Estimates for ideal, clean interfaces

P4/mmm NbIr(100) on Pm-3m HfIr3(111) by ML-r²SCAN+rVV10 -> work of separation 4.98 J m⁻²
Co(0001) on Ti2N(110) (anti-rutile structure) by ML-r²SCAN+rVV10 (remark: this method has passed no lab check, and failed one on pairs that react) -> work of separation 3.61 J m⁻²
HfW₂ (100)/strontium oxide (100) interface by ML-r²SCAN+rVV10 (remark: this method failed a lab check: work of separation) -> work of separation 1.91 J m⁻²
cobalt aluminide (110) in contact with niobium pentoxide (111) by ML-r²SCAN+rVV10 (remark: this method failed a lab check: a work of adhesion's change between two substrates) -> work of separation 1.35 J m⁻²
Ag₂BaSnSe₄ (010)/magnesium boron nitride (101̄0) interface by ML-r²SCAN+rVV10 -> work of separation 0.63 J m⁻²
I4/mmm Ca4Bi2O(001) on Pnma Sn2S3(001) by ML-r²SCAN+rVV10 -> work of separation 0.55 J m⁻²
P6/mmm TiB2(10-12) on P63/m Nb3S4(11-20) by ML-r²SCAN+rVV10 -> work of separation 2.16 J m⁻²
technetium (101̄1)/magnesium (0001) interface by ML-r²SCAN+rVV10 -> work of separation 2.93 J m⁻²
Cu₆Sn₅ (001)/tantalum diantimonide (201̄) interface by ML-r²SCAN+rVV10 -> work of separation 1.39 J m⁻²
tantalum diantimonide (201̄)/potassium tetrafluoroaluminate (001) interface by ML-r²SCAN+rVV10 (remark: this method failed a lab check: work of separation) -> work of separation 0.18 J m⁻²
dimolybdenum boride (101)/ScPt₃ (100) interface by ML-r²SCAN+rVV10 -> work of separation 4.91 J m⁻²
BaMoO₃ (100)/trinickel diselenide (011̄2) interface by ML-r²SCAN+rVV10 -> work of separation 0.98 J m⁻²